Estimates for ideal, clean interfaces

formula, method, remark, work of separation [J/m²]
rutile-type IrO2(101)/cubic perovskite SrMnO3(111) junction, ML-predicted r2SCAN+rVV10, this method failed a lab check: work of separation, 2.3